{"compound": "SiCaOxNy glass (Si:Ca = 55:45, O:N = 66:34)", "method": "ML-r²SCAN+rVV10", "remark": "a learned potential made the glass", "formation energy per atom [eV/atom]": -2.54}
{"compound": "Co0.62Ta0.15B0.23 glass", "method": "ML-r2SCAN", "remark": "a learned potential made the glass", "formation energy per atom [eV/atom]": -0.06}
{"compound": "amorphous Hf47B40Ni13 oxide", "method": "ML-r²SCAN+rVV10", "remark": "a learned potential made the glass", "formation energy per atom [eV/atom]": -3.10}
{"compound": "Si–C–N–H glass (43 at.% Si, 21 at.% C, 27 at.% N and 9 at.% H, 2.233 g/cm3)", "method": "ML-r²SCAN+rVV10", "remark": "a learned potential made the glass", "formation energy per atom [eV/atom]": -0.33}
{"compound": "Ge0.3Sb0.31Se0.39 glass", "method": "ML-r²SCAN+rVV10", "remark": "a learned potential made the glass", "formation energy per atom [eV/atom]": -0.05}
{"compound": "In0.54Sn0.26Mg0.15Si0.05O1.58 glass", "method": "ML-r²SCAN+rVV10", "remark": "a learned potential made the glass", "formation energy per atom [eV/atom]": -1.98}
{"compound": "Ti0.49Si0.42Ta0.09O2.045 glass", "method": "ML-r²SCAN+rVV10", "remark": "a learned potential made the glass", "formation energy per atom [eV/atom]": -3.11}
{"compound": "Ca0.73Y0.14Mg0.13 glass", "method": "ML-r2SCAN", "remark": "a learned potential made the glass", "formation energy per atom [eV/atom]": 0.08}
{"compound": "As0.32Te0.09Se0.37S0.22 glass", "method": "ML-r²SCAN+rVV10", "remark": "a learned potential made the glass", "formation energy per atom [eV/atom]": -0.01}
{"compound": "amorphous Fe40Ni33Y27", "method": "ML-r2SCAN", "remark": "a learned potential made the glass", "formation energy per atom [eV/atom]": -0.04}
{"compound": "Ta0.75Al0.14Nb0.11O2.36 glass", "method": "ML-r²SCAN+rVV10", "remark": "a learned potential made the glass", "formation energy per atom [eV/atom]": -3.03}
{"compound": "Sn0.09Ge0.29P0.22Te0.4 glass", "method": "ML-r²SCAN+rVV10", "remark": "a learned potential made the glass", "formation energy per atom [eV/atom]": 0.05}
{"compound": "Si0.65Ta0.27Al0.08O2.095 glass", "method": "ML-r²SCAN+rVV10", "remark": "a learned potential made the glass", "formation energy per atom [eV/atom]": -2.97}
{"compound": "Ta0.64Zr0.36 glass", "method": "ML-r2SCAN", "remark": "a learned potential made the glass", "formation energy per atom [eV/atom]": 0.20}
{"compound": "In0.43Ge0.41Te0.16 glass", "method": "ML-r²SCAN+rVV10", "remark": "a learned potential made the glass", "formation energy per atom [eV/atom]": -0.02}
{"compound": "amorphous Si75K21Li4 oxide", "method": "ML-r²SCAN+rVV10", "remark": "a learned potential made the glass", "formation energy per atom [eV/atom]": -2.88}